{"formula": "glassy 84.7HfO2·13.3ZrO2·2Ta2O5", "xc": "ML-r2SCAN with HSE06's shift", "remark": "a learned potential made the glass; this method failed a lab check", "predicted Tauc gap [eV]": 5.21}
{"formula": "NaLi3SiO4", "sg": "I41/a", "case": "Ga on O's site", "xc": "ML-DD-RSH-CAM", "remark": "further charges may be stable", "transition level above valence band (0/-1) [eV]": 6.78}
{"formula": "LaMnSbO", "sg": "P4/nmm, tetragonal", "xc": "ML-DFT (r2SCAN)", "mean electron mass [electron masses]": 2.9}
{"formula": "NiAl(110) on B-ended TiB2(0001) (aluminium diboride structure)", "xc": "ML-r2SCAN+rVV10", "remark": "this method failed a lab check", "work of separation [J/m²]": 4.04}
{"formula": "Si6H8C5N5", "sg": "I-4m2, tetragonal", "xc": "ML-r2SCAN+rVV10", "bulk modulus [GPa]": 51.8}
{"formula": "Fd-3m YIr2(110) on Cmcm YGe(111)", "xc": "ML-r2SCAN+rVV10", "remark": "this method failed a lab check", "work of separation [J/m²]": 3.50}
{"formula": "ZrTe2/1L BiOBr junction", "xc": "ML-r2SCAN+rVV10 with HSE06 band edges", "remark": "this method failed a lab check", "electron barrier [eV]": 0.13}
{"formula": "Sc3GaTe6", "sg": "Cmc21", "case": "Ga on Te's site", "xc": "ML-hybrid DFT (HSE06)", "remark": "further charges may be stable", "transition level above valence band (0/-1) [eV]": 0.91}
{"formula": "Sn4Bi12AsC3Se12", "sg": "F-43m, cubic", "xc": "ML-DFT (r2SCAN)", "energy of formation [eV per atom]": -0.14}
{"formula": "Pm-3m ZrRh3(111) on P63mc MoN(10-10)", "xc": "ML-r2SCAN+rVV10", "remark": "this method failed a lab check", "work of separation [J/m²]": 4.05}
{"formula": "V3CuPd2Rh3Au", "sg": "Cm", "xc": "ML-DFT (r2SCAN)", "shear modulus [GPa]": 78}
{"formula": "amorphous La47Al40Ba13 oxide", "xc": "ML-r2SCAN+rVV10", "remark": "a learned potential made the glass", "formation energy [eV/atom]": -3.47}